{"formula": "Li3LaAs2", "sg": "Aea2", "xc": "ML-PBEsol+U", "static permittivity": 25}
{"formula": "Ca2GeI6", "sg": "C2", "xc": "ML-r2SCAN+rVV10", "static permittivity": 11}